| Formula | Symmetry | Method | Optical anisotropy Δn |
|---|---|---|---|
| hexagonal AlGaS3 | P61, hexagonal | ML-r²SCANh, of the electrons alone, at long wavelengths | 0.041 |
| monoclinic SrSn2(PO4)2 | P21/c, monoclinic | ML-DFT-HSE06 | 0.055 |
| Ba3CaRhO6 | R-3c | ML-DFT-HSE06 | 0.082 |
| rhombohedral KCeSe2 | R-3m, rhombohedral | ML-r²SCAN+rVV10 and HSE06 | 0.278 |
| CaPb3S4 | Pm-3m | ML-r²SCAN, of the electrons alone, at long wavelengths | 0.008 |
| Ta2Hg2B3Sb3O16 | C2/c | ML-DFT-HSE06 | 0.154 |
| Li5PSe4F2 | Amm2 | ML-DFT-r2SCAN | 0.247 |
| tetragonal Ba4P2O | I4/mmm, tetragonal | ML-DFT-HSE06 | 0.110 |
| tetragonal CsCuTe | P4/nmm, tetragonal | ML-DFT-HSE06 | 0.307 |
| GaGeF7 | P21 | ML-DFT-HSE06 | 0.009 |
| orthorhombic CrW2Br6O6 | Pmc21, orthorhombic | ML-DFT-HSE06 | 0.271 |
| Sr2SiTe2S2 | P21/m | ML-DFT-HSE06 | 0.150 |
| monoclinic SrCa2As2 | Cm, monoclinic | ML-r²SCAN and r²SCAN+rVV10 | 0.069 |
| orthorhombic Ga3PO7 | Cmcm, orthorhombic | ML-DFT-HSE06 | 0.022 |
| SrCa2Pb4S7 | P1 | ML-DFT-HSE06 | 0.130 |
| V2MoO8 | C2 | ML-r²SCAN, of the electrons alone, at long wavelengths | 0.449 |